Within ML-r²SCAN, orthorhombic In5Dy5Sb6P4 (Pmn2_1, #31) is found to have an ε1 at 633 nm of 13. tetragonal Sn7Fe8Ta7MgGe (I4mm, #107) was studied in ML-r²SCAN, where its ε1 at 633 nm equals 13. trigonal AlMgCaBaO (P3m1, #156) was studied in ML-r²SCAN, where its ε1 at 633 nm equals 0. Within ML-r²SCAN, hexagonal Na2Cu3Si3Au2 (P-6m2, #187) is found to have an ε1 at 633 nm of -3. hexagonal V4GaN3 (P6_3/mmc, #194) was studied in ML-r²SCAN, where its ε1 at 633 nm equals -4. Within ML-r²SCAN, monoclinic Ti6RhTe12 (C2/m, #12) is found to have an ε1 at 633 nm of 4. Within ML-r²SCAN, Hf3ScAl10PoRu (Cmcm) is found to have an ε1 at 633 nm of 4. Within ML-r²SCAN, SrIn2Ga2Mo14W (Pm) is found to have an ε1 at 633 nm of 5.